# Properties predicted by machine learning for real and hypothetical materials

When MnInScS4 (R3m) is calculated with ML-r2SCAN+rVV10, the shear modulus is 19 GPa.
When the (31-2) surface of AuSbTe4 (C2/m) is calculated with ML-DFT-r2SCAN, the work function is 4.8 eV.
We ran ML-DFT-r2SCAN on the Ti3Pt5/BeTe (110) interface and found that its interface energy is 1.0 J/m².
When Ga2O3-TiO2 glass (molar ratio 37:63) is calculated with ML-r2SCAN+rVV10 (remark: a learned potential made the glass), the Young's modulus is 113 GPa.